Approximate values from a learned model for possibly hypothetical materials (not first-principles results)

ML-DFT (r2SCAN) run on Y3RuAg2 (P4/mmm), neutral Ru vacancy, Ru-rich finished: energy of formation = 1.41 eV
ML-r2SCAN+rVV10 run on hexagonal Ir3Ni9Mn4 (P63/mmc) finished: G-modulus = 99 GPa
ML-r2SCAN+rVV10 on a learned potential's paths run on monoclinic Cr2MnTe6 (C2/m), Te vacancy migration, path: the easiest finished: diffusion barrier = 0.90 eV
ML-DFT (r2SCAN) run on orthorhombic Sn2IrLa (010) surface (Cmcm) finished: workfunction = 4.20 eV
ML-DFT (r2SCAN) run on Mg0.45Hf0.36K0.19O1.27 glass (remark: a learned potential made the glass) finished: dielectric constant κ (static) = 12.9
ML-HSE06 + spin-orbit coupling run on In0.3125Ga0.6875As–Si heterointerface, strained to Ge (110) (remark: this method failed a lab check) finished: conduction-band edge of Si above that of In0.3125Ga0.6875As = -0.16 eV
ML-hybrid DFT (HSE06) run on rhombohedral PaLaS4 (0001) surface (R-3m), from the bulk band edges finished: E_vac − E_VBM = 6.78 eV
ML-HSE06 + spin-orbit coupling run on In0.25Al0.75As0.4375Sb0.5625–GaAs0.625Sb0.375 heterointerface, strained to In0.75Al0.25As (001) (remark: this method failed a lab check) finished: valence-band edge of In0.25Al0.75As0.4375Sb0.5625 above that of GaAs0.625Sb0.375 = -0.30 eV
ML-r2SCAN+rVV10 run on WO3(001)–Pt3Sn(111) interface (remark: this method failed a lab check) finished: interfacial work of separation = 0.58 J m-2
ML-r2SCAN+rVV10 run on R-3m NaN3(01-12) on P21 Te2O5(001), fit 3 (remark: this method failed a lab check) finished: interfacial work of separation = 0.45 J m-2
ML-r2SCAN with HSE06 band edges run on Sr6Y2Al4O15 (C2), Zr on Y's site, in the growth that favours it most (remark: further charges may be stable) finished: defect formation energy at mid-gap = -1.02 eV
ML-r2SCAN+rVV10 run on Al0.51Lu0.27Hf0.13Zr0.09O1.61 glass (remark: a learned potential made the glass) finished: formation energy relative to the pure elements = -3.50 eV/atom